Output of a DFT surrogate for real and hypothetical materials (not first-principles results).

We ran ML-r2SCAN+rVV10 with HSE06 band edges on the orthorhombic CuTe(001)/rhombohedral RbNdSe₂(0001) interface (remark: this method failed a lab check; 4f levels left out) and found that its electron barrier is 2.50 eV. We ran ML-r2SCAN+rVV10 with HSE06 band edges on the hexagonal Ta₂GaC(0001)/orthorhombic LaGaO₃(001) interface, lattice match 2 (remark: this method failed a lab check) and found that its electron barrier is 1.58 eV. When Pm-3m Pd3Sn(100) on R-3m Sr2NBr(10-11) is calculated with ML-r2SCAN+rVV10 with HSE06 band edges (remark: this method failed a lab check), the electron barrier is 1.89 eV. We ran ML-r2SCAN+rVV10 with HSE06 band edges on the fcc Ag(111)/rock-salt PbPo(111) interface (remark: this method failed a lab check) and found that its electron barrier is -0.33 eV. We ran ML-r2SCAN+rVV10 with HSE06 band edges on Pm-3m HfRu(110) on P42/mnm MgF2(100) (remark: this method failed a lab check) and found that its electron barrier is 2.51 eV. When Pm-3m RuAl(110) on P63/mmc CaIn2P2(10-10), fit 2 is calculated with ML-r2SCAN+rVV10 with HSE06 band edges (remark: this method failed a lab check), the electron barrier is 1.37 eV. We ran ML-r2SCAN+rVV10 with HSE06 band edges on the fluorite-type PrH₂(110)/orthorhombic Ba₂ZnAs₂(010) interface (remark: this method failed a lab check; 4f levels left out) and found that its electron barrier is 0.05 eV. When the cubic ZrMo₂(111)/cubic C(110) interface, lattice match 3 is calculated with ML-r2SCAN+rVV10 with HSE06 band edges (remark: this method failed a lab check), the electron barrier is 4.28 eV. When Fm-3m Co2MnSi(211) on P21/c La2SiO5(10-1) is calculated with ML-r2SCAN+rVV10 with HSE06 band edges (remark: this method failed a lab check), the electron barrier is 2.35 eV. We ran ML-r2SCAN+rVV10 with HSE06 band edges on the cubic Sc₃InN(100)/cubic Na₂S(110) interface, lattice match 3 (remark: this method failed a lab check) and found that its electron barrier is 0.18 eV. When the monoclinic HfTe₃(001)/cubic CdS(110) interface is calculated with ML-r2SCAN+rVV10 with HSE06 band edges (remark: this method failed a lab check), the electron barrier is 0.81 eV. When the hexagonal Ta₂AlC(0001)/rhombohedral CrI₃(0001) interface is calculated with ML-r2SCAN+rVV10 with HSE06 band edges (remark: this method failed a lab check), the electron barrier is 0.59 eV. We ran ML-r2SCAN+rVV10 with HSE06 band edges on the orthorhombic Zr₂Se(100)/trigonal BiPO₄(101̄0) interface (remark: this method failed a lab check) and found that its electron barrier is 1.53 eV. We ran ML-r2SCAN+rVV10 with HSE06 band edges on the B2 ErMg(100)/α-BiNbO₄(010) interface (remark: this method failed a lab check; 4f levels left out) and found that its electron barrier is 0.55 eV. When C2/m TiO(20-1) on F-43m BeSe(110) is calculated with ML-r2SCAN+rVV10 with HSE06 band edges (remark: this method failed a lab check), the electron barrier is 0.94 eV. We ran ML-r2SCAN+rVV10 with HSE06 band edges on the cubic Nb₃Sn(111)/hexagonal AlN(112̄0) interface (remark: this method failed a lab check) and found that its electron barrier is 2.58 eV. We ran ML-r2SCAN+rVV10 with HSE06 band edges on the tetragonal MoSi₂(001)/cubic C(111) interface, lattice match 2 (remark: this method failed a lab check) and found that its electron barrier is 4.26 eV. When I41/amd Mo2N(001) on P-4m2 InGaAs2(100) [zincblende (110)] is calculated with ML-r2SCAN+rVV10 with HSE06 band edges (remark: this method failed a lab check), the electron barrier is 0.10 eV. When the B2 HoMg(110)/ferroelectric orthorhombic HfO₂(110) interface is calculated with ML-r2SCAN+rVV10 with HSE06 band edges (remark: this method failed a lab check; 4f levels left out), the electron barrier is 1.23 eV. When the bcc Ta(110)/hexagonal Si₃N₄(101̄0) interface is calculated with ML-r2SCAN+rVV10 with HSE06 band edges (remark: this method failed a lab check), the electron barrier is 3.16 eV. We ran ML-r2SCAN+rVV10 with HSE06 band edges on the cubic TiN(100)/tetragonal MgSiAs₂(110) interface (remark: this method failed a lab check) and found that its electron barrier is 0.93 eV. We ran ML-r2SCAN+rVV10 with HSE06 band edges on the orthorhombic ZrPtGe(001)/hexagonal ZnO(0001)B interface, lattice match 2 (remark: this method failed a lab check) and found that its electron barrier is 0.04 eV. We ran ML-r2SCAN+rVV10 with HSE06 band edges on the orthorhombic Ni₃B(011)/orthorhombic antiperovskite Sr₃SiO(010) interface (remark: this method failed a lab check) and found that its electron barrier is 0.96 eV. We ran ML-r2SCAN+rVV10 with HSE06 band edges on Fm-3m Au(100) on Fm-3m LiI(100) (remark: this method failed a lab check) and found that its electron barrier is 3.07 eV.